Learned estimates of DFT results for known or invented materials (not simulated directly):

According to ML-r2SCAN, a (110)-oriented surface of Fe2Si2O7 (Fd-3m) has an ionization potential of 6.6 eV.